crystal	symmetry	case	theory	remark	result
junction between In0.1875Al0.5Ga0.3125Sb and AlSb, pseudomorphic on In0.81Al0.19As(001)	-	-	ML-HSE06 + SOC	this method failed a lab check	conduction band offset of AlSb with respect to In0.1875Al0.5Ga0.3125Sb -0.04 eV
Pt3Tc4Si	P3	-	ML-PBEsol	-	predicted band gap 0.00 eV
junction between GaAs and InxAl1−xP (x = 0.375), pseudomorphic on Al0.625Ga0.375As(001)	-	-	ML-HSE06 + SOC	this method failed a lab check	valence band offset of GaAs with respect to In0.375Al0.625P 0.79 eV
Ta3O2	P4/mbm	(201)-oriented surface	ML-r²SCAN	-	E_vac − E_F 3.90 eV
Ag3Sn2Ge3P6	I-43m	S on the P site, Δμ at the growth limit of lowest defect ΔH_f	ML-r2SCAN with HSE06 band edges	further charges may be stable	midgap formation energy 1.27 eV
junction between β-(AlxGa1−x)2O3 (x = 0.375) and β-Al1.25In0.5Ga0.25O3, pseudomorphic on β-In0.25Ga1.75O3(001)	-	-	an ML model of a dielectric-dependent hybrid + SOC	this method failed a lab check	conduction band offset of β-Al1.25In0.5Ga0.25O3 with respect to β-Al0.75Ga1.25O3 -0.07 eV
BaGa2As2	P21/c	O on the As site, Δμ at the growth limit of lowest defect ΔH_f	ML-r2SCAN+rVV10 with HSE06 band edges	further charges may be stable	midgap formation energy 1.96 eV
LaGaN2	P-1	-	ML-HSE06	without LO-TO splitting	top zone-centre optical mode 736 cm-1